Formula; Space group; Method; Estimated band gap [eV]
YLi2NaSb2; P-3m1, #164; ML-HSE06+D3; 0.28